Rough figures, taken from calculations and perturbed at random

Q: What does approximate HSE06 give for the B(Ge)–F(i) center in zincblende Si0.5Ge0.5 (space group F-43m, no. 216) (ordered alloy structure) (remark: B_Ge–F_i(0) can rearrange into a lower defect; B_Ge–F_i can rearrange into a lower defect; F_i(+1) can rearrange into a lower defect; F_i can rearrange into a lower defect)?
A: The Eb (p-type limit, EF = Ev, energy cost of separating the pair) is 0.69 eV.